Neural-network predictions for possibly hypothetical materials (not first-principles results):

| compound | symmetry | system | method | remark | result |
|---|---|---|---|---|---|
| ZnGaGeN3 | C2221 | (110) surface | ML-r²SCAN | - | IP 5.97 eV |
| SrHAsO4·H2O(111) slab | Pbca | from the bulk band edges | ML-r²SCAN | - | IP 7.27 eV |
| Ta4Co2PdSe12 homobilayer | - | - | ML-r²SCAN+rVV10 | this method failed a lab check | work of adhesion (W_ad) 0.340 J/m^2 |
| a-Ge0.67Mg0.18Sr0.15O1.67 | - | - | ML-r²SCAN with HSE06's shift | a learned potential made the glass; this method failed a lab check | estimated E_Tauc 4.32 eV |
| Au(Cu) alloy at 700 K | - | - | ML-r²SCAN | - | Gibbs free energy of grain boundary segregation -0.15 eV |
| BaFe2O4 | P21/c | - | ML-r²SCAN+U and HSE06 | - | static relative permittivity 13.3 |
| AuGa2 in contact with GaAs(001) | - | - | ML-r²SCAN | - | specific interfacial energy 0.77 J/m^2 |
| Mg2SnGeN4 | Pc | neutral nitrogen vacancy, N-rich growth conditions | ML-r²SCAN | - | defect formation enthalpy ΔH_f 2.58 eV |
| HfCdAs2P4 | I-4 | - | ML-r²SCAN | - | heat of formation -0.24 eV atom⁻¹ |
| TaN(100)/ML SnS | - | - | ML-r²SCAN+rVV10 | - | work of adhesion W_adh for rigid separation 2.64 J/m^2 |
| Pd5PtSn4(100) slab | Immm | - | ML-r²SCAN | - | surface energy γ 1.06 J/m^2 |
| Tl2Si2O5 | Fm-3 | - | ML-G0W0 with spin-orbit coupling | - | estimated electronic band gap 4.88 eV |
| Ni | Fm-3m | dilute Mn solute | ML-r²SCAN | - | heat of solution ΔH_sol from the pure element -0.43 eV |
| Ag(Hf) alloy at 600 K | - | - | ML-r²SCAN | - | Gibbs free energy of grain boundary segregation -0.09 eV |
| AlAs0.1875Sb0.8125/In0.5Al0.5As0.3125Sb0.6875 on InAs(001) | - | - | ML-HSE06 + spin-orbit coupling | this method failed a lab check | CBO (In0.5Al0.5As0.3125Sb0.6875 relative to AlAs0.1875Sb0.8125) -0.27 eV |
| Zr3Be gate on a-Al2O3 | - | - | ML-r²SCAN | a learned potential made the glass | work of adhesion W_ad for rigid separation 3.59 J/m^2 |
| Sr7Cu8SnO16 | C2 | - | ML-r²SCAN+U | - | mean linear CTE at 300 K 11.9 ppm/°C |
| SrZrO3/KNbO3 on GdScO3(001) | - | - | an ML model of a dielectric-dependent hybrid + spin-orbit coupling | this method failed a lab check | VBO (SrZrO3 relative to KNbO3) -0.41 eV |
| TaN(11-20) [P-6m2] contact to hexagonal CdS(11-20) | - | - | ML-r²SCAN+rVV10 with HSE06 band edges | this method failed a lab check | Schottky barrier to the conduction band 0.06 eV |
| 4H-SiC–a-Ti0.6Zr0.4O2 interface | - | - | ML-r²SCAN with hybrid band edges | a learned potential made the glass; this method failed a lab check | conduction band discontinuity (Ti0.6Zr0.4O2 minus 4H-SiC) -0.26 eV |
| Zr3V10CrGeB12 | P2 | - | ML-r²SCAN | - | electron-phonon resistivity at 300 K 36.7 uOhm cm |
| Ca3Ni6HfW2 | Cm | - | ML-r²SCAN | - | heat of formation -0.12 eV atom⁻¹ |
| Nb5Si3 on c-BN(110) | - | - | ML-r²SCAN with HSE06 band edges | this method failed a lab check | Schottky barrier to the conduction band 2.92 eV |
| RaMgO2 | P3121 | - | ML-HSEsol | - | ε_inf 3.36 |